Machine-learning estimates, not calculations

1. orthorhombic YSi (111)/perovskite Ti₃AlN (110): surrogate r2SCAN+rVV10 ideal work of separation 2.8 J m-2
2. orthorhombic KO (010)/cubic GeTe (100): surrogate r2SCAN+rVV10 ideal work of separation 0.37 J m-2
3. Cu3Au-type PaIr₃ (100)/tetragonal Cu₂ZnGeSe₄ (001): surrogate r2SCAN+rVV10 (remark: this method failed a lab check: work of separation) ideal work of separation 1.86 J m-2
4. tetragonal Hf₃Te₂ (001)/orthorhombic ZrPtGe (100): surrogate r2SCAN+rVV10 ideal work of separation 1.6 J m-2
5. Sr(001) on CaO(001) (rock salt structure): surrogate r2SCAN+rVV10 (remark: this method failed a lab check: a work of adhesion's change between two substrates) ideal work of separation 0.35 J m-2
6. cubic Laves phase HfMo₂ (100)/fluorite-type PtIn₂ (111): surrogate r2SCAN+rVV10 ideal work of separation 3.21 J m-2
7. B2 TiTc (111)/bct Pa (110): surrogate r2SCAN+rVV10 ideal work of separation 5.28 J m-2
8. P-6m2 WC(10-10) on Pm-3m ZrRu(110): surrogate r2SCAN+rVV10 ideal work of separation 4.91 J m-2
9. Pm-3m Ba3SnO(110) on Pm-3m HoMg(100): surrogate r2SCAN+rVV10 ideal work of separation 1 J m-2
10. tetragonal ZrS (001)/Ruddlesden-Popper Ba₂ZrS₄ (001): surrogate r2SCAN+rVV10 (remark: this method failed a lab check: work of separation) ideal work of separation 0.63 J m-2
11. cementite-type Cr₃C (011)/cubic ZrMo₂ (100): surrogate r2SCAN+rVV10 ideal work of separation 4.95 J m-2
12. CuZn (110) deposited on IrO₂ (110): surrogate r2SCAN+rVV10 (remark: this method has passed no lab check, and failed one on pairs that react) ideal work of separation 2.47 J m-2
13. CsCl-type YbPd (110)/hexagonal NbSe₂ (0001): surrogate r2SCAN+rVV10 ideal work of separation 1.88 J m-2
14. Cu3Au(111) on Sc-ended ScB2(0001) (aluminium diboride structure): surrogate r2SCAN+rVV10 (remark: this method has passed no lab check, and failed one on pairs that react) ideal work of separation 3.43 J m-2
15. I4/mcm Fe2B(001) on Pm-3m TbZn(110): surrogate r2SCAN+rVV10 ideal work of separation 3.5 J m-2
16. tetragonal Mo₂B (001)/D03 LaMg₃ (110): surrogate r2SCAN+rVV10 ideal work of separation 2.88 J m-2
17. P63/mmc Zr2InN(0001) on P4/nmm LaOBr(001): surrogate r2SCAN+rVV10 (remark: this method failed a lab check: work of separation) ideal work of separation 0.56 J m-2
18. bcc Na (100)/orthorhombic Zn₂SnO₄ (001) [spinel (100)]: surrogate r2SCAN+rVV10 (remark: this method failed a lab check: work of separation) ideal work of separation 1.39 J m-2
19. Pm-3m Rb3AuO(110) on Ia-3 Sc2O3(110): surrogate r2SCAN+rVV10 ideal work of separation 0.98 J m-2
20. MAX-phase Ti₂AlN (0001)/fcc Au (100): surrogate r2SCAN+rVV10 ideal work of separation 4.51 J m-2
21. L12 NbRh₃ (100)/anti-ThCr2Si2-type Gd₂BiO₂ (101): surrogate r2SCAN+rVV10 ideal work of separation 2.36 J m-2
22. rhombohedral PtTe (0001)/cubic TiIr₃ (110): surrogate r2SCAN+rVV10 ideal work of separation 2.39 J m-2
23. P-31m Ta2N(10-10) on P2/c MgWO4(110): surrogate r2SCAN+rVV10 (remark: this method failed a lab check: work of separation) ideal work of separation 2.01 J m-2
24. tetragonal FeF₂ (101)/orthorhombic Ag₂SO₄ (111): surrogate r2SCAN+rVV10 ideal work of separation 0.57 J m-2
25. orthorhombic Nb₃B₄ (101)/cubic Mg₂Sn (110): surrogate r2SCAN+rVV10 (remark: this method failed a lab check: work of separation) ideal work of separation 2.32 J m-2
26. orthorhombic TlI (010)/rhombohedral InF₃ (01-12): surrogate r2SCAN+rVV10 ideal work of separation 0.41 J m-2
27. orthorhombic ZrPtGe (100)/orthorhombic Bi₂S₃ (100): surrogate r2SCAN+rVV10 (remark: this method failed a lab check: work of separation) ideal work of separation 2.62 J m-2
28. Cmcm BaPd(010) on P4/nbm BaAl2Te4(100): surrogate r2SCAN+rVV10 (remark: this method failed a lab check: work of separation) ideal work of separation 0.43 J m-2
29. orthorhombic ZrPtGe (001)/α-Pt₂Si (112): surrogate r2SCAN+rVV10 ideal work of separation 2.99 J m-2
30. β-Mo₂N (001)/tetragonal TiAlN₂ (110) [rock salt (100)]: surrogate r2SCAN+rVV10 ideal work of separation 4.06 J m-2
31. orthorhombic PtSi (101)/tetragonal Nb₅Se₄ (110): surrogate r2SCAN+rVV10 ideal work of separation 1.51 J m-2
32. P42/mnm Ti2N(210) on Pm-3m ZrRu(110): surrogate r2SCAN+rVV10 ideal work of separation 3.71 J m-2